Estimates, from a fitted model

Columns: ML-estimated volume per atom V₀ [Å³]; ML-estimated thermal conductivity [W/(m K)]; ML-estimated compression modulus [gigapascals]; ML-estimated modulus of elasticity [GPa]; ML-estimated Debye characteristic temperature [kelvin]
Zn3Fe2Ag4O8 is 12.8 2.84 130 91 300
Sr2Ir0.83Rh0.17O4 is 13.8 1.86 150 133 360
Ba4LiH14Br2N2O4 (space group P21/c, no. 14) is 13.4 1.04 28 39.3 270
RbEu2Ti4O10F is 13.0 1.81 130 169 450
BaZn3P2H2O10 is 11.5 1.74 71 94 400
Pr2FeO4 is 13.6 2.64 130 145 390
RbV2P2H6N2O10 is 11.3 1.48 31 53 370
Bi2Mo2Se8.8S0.2 is 26 1.25 28 36.9 160
Cs3V3As2O14 is 17.3 1.45 37 57 290
Zr10H7N5O1.84Cl0.16 is 11.1 21.3 160 222 490
NaCu3Ir4O12 is 10.4 7.6 230 180 400
BiPSr4O8 is 15.6 1.15 79 97 340
YbPd2 is 17.7 20.4 130 109 210
TeH2C6Br2Al2 is 18.7 3.02 12 18.3 190
MgPtO3 (space group R-3c, no. 167) is 10.3 13.5 200 241 470
Cs7Cr4S8 is 32 0.90 21 27.2 160
MnH5SC2N6Br is 12.5 1.78 21 23.9 270
Eu3Sc15Fe2 (space group P4/mbm) is 26 1.99 46 54 250
CuH8O6IN2 is 10.4 1.37 20 26.6 270
CaSm2Y2O7 is 14.3 1.64 140 175 450
CuNb2H8CN2O5 is 9.5 1.83 41 56 380
WSO6 is 13.9 4.27 31 68 310
V4Ba9Cl2O18 is 18.9 1.50 56 65 290
B4P3Rh2 is 11.2 23.4 180 282 570